Surrogate-model predictions for known or invented materials (not simulated directly)

ML-r²SCAN run on InGa4N5 [P42/n] finished: predicted gap slope with log volume = -5.69 eV
ML-r²SCAN run on Ti4AlC4 [I4/m] finished: states at Fermi level = 0.273 per eV per atom